Estimates, from a fitted model

For each compound: ML-estimated band gap E_g [eV]; ML-estimated volume per atom [Å³]
Na0.95K0.05MnAs, 0.93, 21
CdIn4P4Se, 1.31, 26
Cs2HfTeO6, 3.82, 15.4
KTaGeS5, 1.82, 24
Cu1.95ZnGe0.37Si0.6208As0.0192Se4, 1.73, 21
strontium tantalum fluoride Sr3Ta7F19, 2.15, 14.8
Sr5Si2P6, 1.61, 26
RbLi5(PS4)2, 3.64, 21
K2Cd(SiS3)2, 3.33, 25
Sr19Ge4N18, 1.51, 19.0
Ba8Si4S15, 3.94, 26
YbErHg4W4O17, 3.10, 14.5
CsBr0.9Cl0.1, 7.00, 40
Ag2Co0.03Mg0.97Sn3Te8, 0.48, 31
Zn2Ge9SbN15, 3.07, 12.4
hafnium titanium selenide Hf0.1Ti0.9Se2, 0.08, 22
silver gadolinium potassium selenide Ag4Gd4K2Se9, 1.73, 26
trigonal InBiTeO6 [P312], 3.24, 13.7
YbTeRhO6, 2.62, 12.0
monoclinic CsSb0.9Bi0.1Se2 [P21/c], 1.45, 35
Al1.99Ag0.02Se2.98, 3.09, 25
barium magnesium sulfide BaMgS4, 2.83, 24
neodymium indium scandium sulfide NdIn2.85Sc0.15S6, 1.18, 22
F2N2O3Sn, 3.82, 14.6
AsSrClO2, 4.08, 18.1
barium silver telluride BaAg3Te3, 0.94, 29
barium scandium zinc sulfide BaSc2ZnS5, 2.31, 22
H4EuC6S2, 2.01, 13.4
sodium neodymium gallium telluride NaNd3GaTe7, 1.13, 31
BaSe0.01Te0.99, 3.30, 42
Mn3(B25C4)2, 2.10, 7.6
BaNd3In3Sb2O13, 3.35, 14.6